Output of a DFT surrogate for possibly hypothetical materials

C16H20Mo6N6O22Ni in P-1 / ML-hybrid DFT (HSE06) / predicted E_gap 3.24 eV
Sr₂MgAlN₃ in No. 1 / ML-DD-RSH-CAM with spin-orbit coupling / predicted E_gap 3.39 eV
SrFeSi2O6 in C2/c / ML-hybrid DFT (HSE06) / predicted E_gap 3.57 eV
ScCo₂GaO₅ in No. 2 / ML-HSE06+D3 / predicted E_gap 3.61 eV
Zr₁₄H₉LiN₆S in No. 40 / ML-hybrid DFT (HSE06) / predicted E_gap 0.00 eV
BaCuNpSe3 in P21 / ML-hybrid DFT (HSE06) / predicted E_gap 1.39 eV
trigonal lutetium(III) hydride / ML-GW (G0W0 from HSE06) / predicted E_gap 0.90 eV
C12H20O4 in P21 / ML-hybrid DFT (HSE06) / predicted E_gap 6.51 eV
Ca₂GaSb₂ in No. 36 / ML-hybrid DFT (HSE06) / predicted E_gap 0.00 eV
Y₂Lu₂SnGeTe₂ in No. 25 / ML-hybrid DFT (HSE06) / predicted E_gap 0.00 eV
La₂Mg₃Si₂BSbO₁₄ in No. 2 / ML-hybrid DFT (HSE06) / predicted E_gap 5.73 eV
Ba₂MnSe₃ in No. 62 / an ML model of an optimally tuned hybrid with spin-orbit coupling / predicted E_gap 3.04 eV
LiBaMoCl₆ in No. 149 / ML-hybrid DFT (HSE06) / predicted E_gap 3.90 eV
Gd₂MgGeO₆ in No. 14 / ML-hybrid DFT (HSE06) / predicted E_gap 6.38 eV
Cs2KPuCl6 in Fm-3m / ML-hybrid DFT (HSE06) / predicted E_gap 3.71 eV
BaMgMnP₂ in No. 15 / ML-hybrid DFT (HSE06) / predicted E_gap 1.54 eV
KBaMg₂F₇ in No. 74 / ML-hybrid DFT (HSE06) / predicted E_gap 9.06 eV
CaGeO₄ in No. 88 / an ML model of an optimally tuned hybrid with spin-orbit coupling / predicted E_gap 6.44 eV
CuAg8H24Rh3 in P21/c / ML-hybrid DFT (HSE06) / predicted E_gap 0.14 eV
Li₂Sr₄Ru₂O₁₁ in No. 2 / ML-hybrid DFT (HSE06) / predicted E_gap 0.97 eV
Au₃Sb₃F₂₂ in No. 1 / ML-HSEsol / predicted E_gap 2.87 eV
La₃Ni₂RhS₃ in No. 189 / ML-hybrid DFT (HSE06) / predicted E_gap 0.00 eV
Ca₃US₃O₁₅ in No. 52 / ML-GW (G0W0 from r2SCAN) / predicted E_gap 5.50 eV
Sc₂Co₂GeSiC in No. 8 / ML-hybrid DFT (HSE06) / predicted E_gap 0.00 eV
Ni₂CuF₆ in No. 11 / ML-hybrid DFT (HSE06) / predicted E_gap 4.36 eV
AlSi2Ge2SbC4 in P-3m1 / ML-GW (G0W0 from r2SCAN) / predicted E_gap 0.87 eV
Ba5As2OSe in Cmc21 / ML-HSEsol / predicted E_gap 1.32 eV
UPu₂F₆ in No. 71 / ML-hybrid DFT (HSE06) / predicted E_gap 0.07 eV
RbNaMgO₂ in No. 15 / an ML model of an optimally tuned hybrid / predicted E_gap 5.79 eV
C₁₅H₆F₄INO in No. 4 / ML-hybrid DFT (HSE06) / predicted E_gap 3.53 eV
NdYO₂(O₂) in No. 8 / ML-hybrid DFT (HSE06) (remark: 4f levels left out) / predicted E_gap 5.55 eV
La₂Y₂AsS₂ in No. 63 / ML-hybrid DFT (HSE06) / predicted E_gap 0.00 eV